Surrogate-model predictions for possibly hypothetical materials

ML-hybrid DFT (HSE06) run on monoclinic FrO4Rb [#12] finished: predicted band gap = 1.60 eV
ML-DFT (PBEsol) run on rhombohedral Ag2Rh3Ti5 [#166] finished: resistivity at 300 K = 85 μΩ cm
ML-DFT (r2SCAN) run on hexagonal germanium carbide [#187] finished: electronic permittivity = 7.57
ML-hybrid DFT (HSE06) run on orthorhombic Br4Li2Mg [#69] finished: predicted band gap = 5.61 eV
ML-DFT (r2SCAN) run on trigonal GaLa2Pd2Sr3(10-14) surface [#164] finished: work function = 2.64 eV
ML-HSE06 with spin-orbit coupling where it matters, averaged at 300 K, over all directions run on Cs8SeBr3N9O5F7 [P1], carriers: holes finished: mean hole mass in HSE06 = 7.5 mₑ
ML-r²SCAN+U run on NiMoO3 [Pnma] finished: formation energy = -1.62 eV/atom
ML-r²SCAN+rVV10 run on amorphous Ga45In31Si14Sn10 oxide (remark: a learned potential made the glass) finished: density = 5.50 g/cm³